A fitted model's guesses for materials that may not exist:

compound	symmetry	theory	predicted band gap with spin-orbit coupling [eV]
Gd$_{2}$LaO$_{2}$	I4/mmm	ML-r²SCAN	0.0
CsYPuBr$_{6}$	P312	ML-r2SCAN+U	0.3
KRhCdH$_{6}$	P312	ML-HSE	3.4
K$_{2}$RbAcCl$_{6}$	C2/m	ML-HSE	6.4
CsKBe$_{2}$Sb$_{2}$	Pmc2$_{1}$	ML-HSE	1.5
Sr$_{2}$MgHfS$_{5}$	Cmc2$_{1}$	ML-r²SCAN	1.6
NaRhBr4	C2/c	ML-HSE	2.4
Sc$_{8}$AgTe$_{4}$Se$_{3}$	R$\bar{3}$m	ML-r2SCAN+rVV10	0.0
Mg$_{9}$Fe$_{6}$NiIr$_{18}$Rh$_{2}$	I4/mmm	ML-r²SCAN	0.0
Cs8NpO6	R-3	ML-r2SCAN+rVV10	0.0
ordered Ba$_{0.5}$Sr$_{0.5}$Sn	P$\bar{6}$2m	ML-HSE	0.0
Cu$_{2}$GeCl$_{4}$	P$\bar{1}$	ML-r2SCAN+rVV10	2.0